All values below are estimates from a machine-learned model of what the named method would give, not calculations or measurements. Some random noise has been added.

With surrogate r2SCAN+rVV10, the relaxed separation work (lower of the values for leaving the impurity on the film or on the substrate) for the TiN(001)/SiO2(001) (α-cristobalite structure) stack with N at a coverage of 1/2 ML between the layers (remark: this method failed a lab check: a work of adhesion's change between two substrates) is 0.79 J/m2.
System: germanium containing Nb on the Ge sublattice and Hf occupying one Ge site as nearest neighbours; functional: surrogate HSE06; defect-pair binding energy (all species neutral, positive for attraction): about 1.8 eV.
Surrogate r2SCAN predicts the best-site segregation energy (interface minus semiconductor interior) for the amorphous HfSiO4/Si(001) interface with W at an interstitial site (remark: an idealized interface; a learned potential made the glass) to be 0.4 eV.
For an extra Ni atom between lattice sites directly beside Al substituting for Si in silicon, the binding energy (energy released when two neutral defects form a neutral pair) at the surrogate HSE06 level of theory is 0.99 eV.
The value we adopt for the surrogate r2SCAN segregation energy (energy change on moving the dopant from inside the semiconductor to its most stable interface site) of interstitial Fe at the interface between TaNi3 and Si(001) (remark: an idealized interface) is -2.0 eV.
Result for the Tl(0001)/SnO2-ended cubic perovskite-type BaSnO3(001) interface with F impurities at 2.9e14 cm⁻² (remark: this method failed a lab check: a work of adhesion's change between two substrates), surrogate r2SCAN+rVV10 level, work of separation (relaxed separated slabs minus the joined interface, per unit area, with the impurity on its preferred side): 1.32 J/m².
The relaxed work of separation that surrogate r2SCAN+rVV10 assigns to Ag(111) bonded to TaN-ended ε-Fe2N-type Ta2N(11-21) with a sheet density of 7.8e14 S atoms per cm² in between (remark: this method has passed no lab check, and failed one on pairs that react) is 0.73 J/m2.
Property: defect-pair binding energy; system: the Ru_i defect next to an extra Ti atom between lattice sites in GaSb (F-43m) (remark: all defects neutral); surrogate HSE06 value: about 1.96 eV.
The surrogate HSE06 value of the binding energy of the added interstitial for the defect in germanium made by adding the S interstitial to a vacant site bordered by two As in substitutional positions (remark: all defects neutral) is 2.7 eV.
In the case of substitutional C where HfZn2 (relaxed from COD 7221109) meets Si(110) (remark: an idealized interface), the best-site segregation energy from surrogate r2SCAN is -1.1 eV.
With exchange and correlation described by surrogate HSE06, the neutral-state binding energy for a single Mg atom replacing Si next to N on the Si sublattice in Si is 2.5 eV.
Our surrogate r2SCAN+rVV10 estimate of the relaxed work of separation (cost per unit area of detaching the film, with the impurity on the more favourable face) for W(110) deposited over 8.2 B atoms per square nanometre on Mo-ended CuAl2-type Mo2B(001) (remark: this method has passed no lab check, and failed one on pairs that react) is 5.79 J/m2.
In the surrogate HSE06 description of the Ni interstitial trapped by the vacancy-centred P4V cluster in Ge (Fd-3m), the capture energy (drop in energy on adding one neutral interstitial to the neutral cluster) is 3.67 eV.
Using surrogate r2SCAN, we find that the relaxed work of adhesion for the Pt(111)-on-RuO2(110) (rutile structure) interface carrying 1.1e15 N atoms per square centimetre (remark: not checked against measurements) is 0.2 J/m2.
